Formula & Symmetry & System & Functional & Remark & (0/-1) acceptor level above the valence band [eV] \\
\hline
tetragonal TlAlP2 & P-4m2, No. 115 & P-on-Tl antisite (P_{Tl}) & ML-DD-RSH-CAM & further charges may be stable & 1.56 \\
tetragonal AgMgPS4 & I-4, No. 82 & S-on-Mg antisite (S_{Mg}) & ML-DD-RSH-CAM & further charges may be stable & 2.18 \\
monoclinic silicon(IV) sulfide & P21/c, No. 14 & substitutional P on the Si site (P_{Si}) & ML-r2SCAN+rVV10 with HSE06 band edges & further charges may be stable & 2.57 \\
monoclinic CsCu3TiSe4 & P21/m, No. 11 & Cs-site vacancy (V_{Cs}) & ML-HSE06 & further charges may be stable & 0.05 \\